{"compound": "film of trigonal Ti2O(0001) on cubic ScPd3(111), coincidence cell 3", "method": "ML-r2SCAN+rVV10", "ΔΦ (Ti2O relative to ScPd3) [eV]": 0.24}